Estimated by a model fitted to DFT

ML-predicted HSE gives B on Sn's site next to Nb on Sn's site in rutile SnO2 (space group P42/mnm) (remark: shallow levels aren't counted) a (1+/0) donor level above the valence band of 0.55 eV.

surrogate HSE gives C on N's site next to Y on Ga's site in wurtzite GaN (space group P63mc) a binding energy of the complex (positive means attraction) for neutral defects of 0.18 eV.

ML-HSE gives C on Hf's site next to Na on Hf's site in HfO2 (space group Pca21) a binding energy of the complex (positive means attraction) for (C_Hf-Na_Hf)′ from C_Hf^× + Na_Hf′ of 1.74 eV.

surrogate HSE gives the complex formed by an interstitial F atom and an interstitial Cr atom (F_i–Cr_i) in cubic scandium sesquioxide (space group Ia-3, no. 206) (remark: shallow levels aren't counted) a (3+/2+) triple donor level above the valence band of 0.41 eV.

ML-predicted HSE gives the complex formed by the O vacancy and a Mo-on-In substitution (V_O–Mo_In) in c-diindium trioxide a binding energy of the complex (positive means attraction) for n-type limit, EF = Ec of 0.37 eV.

ML-estimated r²SCAN gives Br migration by the interstitial mechanism in Ge (space group Fd-3m) (diamond-cubic, charge +3) a migration barrier of 1.69 eV.

estimated r²SCAN predicts that V_N-mediated W_N diffusion in titanium(III) nitride (TiN) has a migration barrier of 3.67 eV.

estimated HSE predicts that the complex formed by a Pt-on-C substitution and a Ga-on-Si substitution (Pt_C–Ga_Si) in 4H-carborundum has a binding energy of the complex (positive means attraction) for neutral defects of 2.39 eV.

ML-HSE predicts that N migration by the interstitial mechanism in SiO2 (space group P3221) (α-quartz, charge +1) has a migration barrier of 1.64 eV.

surrogate HSE gives the complex formed by an interstitial F atom and an As-on-Ti substitution (F_i–As_Ti) in rutile titanium(IV) oxide (space group P42/mnm, no. 136) a binding energy of the complex (positive means attraction) for neutral defects of 2.27 eV.

ML-HSE predicts that Li on Al's site next to N on As's site in zinc-blende AlAs (space group F-43m) (remark: shallow levels aren't counted) has a (1-/2-) double acceptor level above the valence band of 0.74 eV.

surrogate HSE gives the complex formed by an interstitial O atom and a P-on-Zn substitution (O_i–P_Zn) in zinc blende ZnS (space group F-43m, no. 216) a binding energy of the complex (positive means attraction) for (P_Zn-O_i)^• from P_Zn^• + O_i^× of 0.72 eV.

surrogate HSE gives the complex formed by a W-on-Zn substitution and a W-on-In substitution (W_Zn–W_In) in indium gallium zinc oxide (InGaZnO4) (space group P2/m, no. 10) (atomically ordered alloy) a binding energy of the complex (positive means attraction) for (W_In-W_Zn)^••• from W_In^• + W_Zn^•• of -0.38 eV.

estimated HSE gives the complex formed by a Nb-on-Ga substitution and a C-on-Ga substitution (Nb_Ga–C_Ga) in beta-gallium sesquioxide (remark: shallow levels aren't counted) a (3+/2+) triple donor level above the valence band of 2.72 eV.

ML-estimated HSE predicts that the complex formed by a substitutional B dopant and a substitutional Ag dopant (B_Si–Ag_Si) in elemental silicon (Si) has a binding energy of the complex (positive means attraction) for (Ag_Si-B_Si)^× from Ag_Si^• + B_Si′ of 0.64 eV.

ML-estimated HSE gives the complex formed by an interstitial Co atom and a N-on-O substitution (Co_i–N_O) in theta-aluminum(III) oxide (space group C2/m, no. 12) (remark: shallow levels aren't counted) a (2+/1+) double donor level above the valence band of 1.38 eV.